Estimates for ideal, clean interfaces

When P-6m2 NbN(10-12) on I4/mcm SrS2(112) is calculated with estimated r2SCAN+rVV10 (remark: this method failed a lab check: work of separation), the work of separation is 3.89 J m-2. We ran estimated r2SCAN+rVV10 on the TiNiSn(100)/Sr3Sn2O7(100) interface and found that its work of separation is 1.41 J m-2. We ran estimated r2SCAN+rVV10 on the ZrOS(100)/LaLuO3(100) interface and found that its work of separation is 1.93 J m-2. We ran estimated r2SCAN+rVV10 on PbWO4(101) with a TiAl(101) overlayer (remark: this method failed a lab check: a work of adhesion's change between two substrates) and found that its work of separation is 0.93 J m-2. When the ScPtSb(110)/NaAlF4(010) interface is calculated with estimated r2SCAN+rVV10, the work of separation is 0.39 J m-2. We ran estimated r2SCAN+rVV10 on P-6m2 ZrTe(10-10) on I4/mcm W2B(001) and found that its work of separation is 2.61 J m-2. When Pt(111) on Y2Si2O7(111) (thortveitite structure) is calculated with estimated r2SCAN+rVV10 (remark: this method failed a lab check: a work of adhesion's change between two substrates), the work of separation is 0.95 J m-2. When the NdSe(100)/ZrRu(110) interface is calculated with estimated r2SCAN+rVV10, the work of separation is 2.01 J m-2. We ran estimated r2SCAN+rVV10 on the Ir3Si(001)/AlGaAs2(001) [zincblende (100)] interface (remark: this method failed a lab check: work of separation) and found that its work of separation is 2.46 J m-2. We ran estimated r2SCAN+rVV10 on the MoC(10-10)/FeSi(110) interface (remark: this method failed a lab check: work of separation) and found that its work of separation is 4.1 J m-2. We ran estimated r2SCAN+rVV10 on the PbTe(100)/ScVO4(110) interface and found that its work of separation is 0.35 J m-2. When Pnma HfSi(210) on P6/mmm LaCu2(0001) is calculated with estimated r2SCAN+rVV10, the work of separation is 2.65 J m-2. We ran estimated r2SCAN+rVV10 on the Li(100)/Ti(0001) interface and found that its work of separation is 1.82 J m-2. When the Ru(0001)/NiAs(10-11) interface is calculated with estimated r2SCAN+rVV10, the work of separation is 3.39 J m-2. We ran estimated r2SCAN+rVV10 on the TaMoN(001)/Y2BiO2(001) interface and found that its work of separation is 1.74 J m-2. We ran estimated r2SCAN+rVV10 on the ZnSnP2(110)/Ga2Se3(010) interface and found that its work of separation is 1.41 J m-2. When the TiAlN2(001) [rock salt (100)]/PtTe(0001) interface is calculated with estimated r2SCAN+rVV10, the work of separation is 1.48 J m-2. We ran estimated r2SCAN+rVV10 on the BaSiO3(001)/Ag2BaS2(10-11) interface and found that its work of separation is 0.5 J m-2. When P-6m2 GaSe(0001) on Fm-3m Mg2Si(111) is calculated with estimated r2SCAN+rVV10, the work of separation is 0.36 J m-2. We ran estimated r2SCAN+rVV10 on the In2Ge2O7(010)/Zn2V2O7(021) interface and found that its work of separation is 0.45 J m-2. We ran estimated r2SCAN+rVV10 on the TaO2(100)/CrSBr(001) interface (remark: this method failed a lab check: work of separation) and found that its work of separation is 0.35 J m-2. We ran estimated r2SCAN+rVV10 on the LuPd(111)/Ti3AlC(100) interface and found that its work of separation is 2.95 J m-2. When the Nb3B4(001)/PdSb2(110) interface is calculated with estimated r2SCAN+rVV10, the work of separation is 3.34 J m-2. When I4/mcm Mo5Si3(110) on Fm-3m Rh2P(110) is calculated with estimated r2SCAN+rVV10, the work of separation is 3.59 J m-2.